Machine-learning estimates, not calculations

Formula  Method  Remark  Result
Pm-3m SrTiO3(110) on Pnma MoO3(100)  ML-estimated r²SCAN+rVV10  -  separation work 0.33 J/m²
As$_{2}$Te$_{3}$(100) on BaBr$_{2}$(001)  ML-estimated r²SCAN+rVV10  -  separation work 0.23 J/m²
CeO$_{2}$(111) on CaCd$_{2}$As$_{2}$(0001)  ML-estimated r²SCAN+rVV10  -  separation work 0.65 J/m²
I-4 Cu2ZnSnS4(100) on P-4m2 InGaP2(001) [zincblende (100)]  ML-estimated r²SCAN+rVV10  -  separation work 1.15 J/m²
Mo$_{2}$C(101) on MnO$_{2}$(110)  ML-estimated r²SCAN+rVV10  this method failed a lab check: work of separation  separation work 2.65 J/m²
Fm-3m SrO(100) on F-43m CuCl(100)  ML-estimated r²SCAN+rVV10  -  separation work 0.95 J/m²
Fe(110) on LaOF(101)  ML-estimated r²SCAN+rVV10  this method failed a lab check: work of separation  separation work 1.29 J/m²
KNdS$_{2}$(0001) on Sb$_{2}$Te$_{3}$(0001)  ML-estimated r²SCAN+rVV10  -  separation work 0.28 J/m²
Pd(001)/B-ended MgB$_{2}$(0001)  ML-estimated r²SCAN+rVV10  this method has passed no lab check, and failed one on pairs that react  ideal work of separation (W$_{sep}$) 4.42 J/m²
P4/mmm NbIr(100) on P3121 BaZnO2(10-10)  ML-estimated r²SCAN+rVV10  this method failed a lab check: work of separation  separation work 2.74 J/m²
C2/c SnNb2O6(001) on Pn-3m SiC2N4(111)  ML-estimated r²SCAN+rVV10  -  separation work 1.19 J/m²
IrO$_{2}$(110) on SiO$_{2}$(001) [I-42d]  ML-estimated r²SCAN+rVV10  this method failed a lab check: work of separation  separation work 2.3 J/m²
TlF$_{3}$(010) on Te(10-10)  ML-estimated r²SCAN+rVV10  -  separation work 0.58 J/m²
Ac(100) on Nb$_{2}$Se(100)  ML-estimated r²SCAN+rVV10  -  separation work 1.81 J/m²
BeS(111)B on Ge$_{2}$As$_{2}$Te$_{5}$(0001)  ML-estimated r²SCAN+rVV10  -  separation work 0.4 J/m²
Zr$_{5}$Si$_{3}$(0001) on VH$_{2}$(111)  ML-estimated r²SCAN+rVV10  -  separation work 2.6 J/m²